Estimates, from a fitted model

ML-estimated highest zone-center phonon frequency [cm⁻¹]
Sr2Ti4Se3O7 is 690
Fe₂K₈O₇ is 590
Ni5GeB2O10 is 1200
R-3m EuSbTeSe₂ is 190
Sr3ZrNiO6 is 700
C2/m FeRbS₂O₈ is 1300
Cd₂MnSe₃ is 210
F-43m GaAs₀.₂₈P₀.₇₂ is 370
I41md NBi is 380
ReH3 is 1900
Kr₀.₉₈Te₀.₀₂ is 140
N₀.₈C₀.₂ is 2700
CuK₄Se₃O is 550
CuK is 190
Bi₂Te₀.₁₁Se₂.₈₉ is 170
P-1 AsSe₄Y is 290
Ce₀.₅₁Nd₀.₄₉O₁.₈₇₅ is 530
Ni₂Te is 250
BaPtV₂O₈ is 910
VTl₃O₂ is 460
ordered Ga₀.₂₅Al₀.₇₅BO₃ is 1300
Zn₁₇Y₁₀ is 180
CoSi₃ is 450
CrAl₃BaO₇ is 930
Hf₃SiC₂ is 650
I₂O₇ is 910
ordered Cd₀.₅Hg₁.₅Pt₃Se₅ is 230
CoSc₂S₄ is 370
NiS₁.₆₇Se₀.₃₃ is 460
Cd0.05Sr0.95O is 330
H₁₀AuO₆Cl is 3300
Al₀.₈₈₁₁Rh₀.₀₀₈₉B₂ is 990